At the ML-r2SCAN+rVV10 level, a-Ta0.52Hf0.27Ti0.21O2.26 (remark: a learned potential made the glass) shows an energy of formation ΔEf of -3.26 eV per atom. According to ML-r2SCAN+rVV10, amorphous hafnium lanthanum zirconium oxynitride (Hf0.51La0.35Zr0.14O0.894N0.621) (remark: a learned potential made the glass) has an energy of formation ΔEf of -2.86 eV per atom. According to ML-r2SCAN+rVV10, a-Se0.54Sb0.39S0.07 (remark: a learned potential made the glass) has an energy of formation ΔEf of -0.19 eV per atom. According to ML-r2SCAN+rVV10, a-Te0.41Se0.41Ge0.18 (remark: a learned potential made the glass) has an energy of formation ΔEf of -0.04 eV per atom.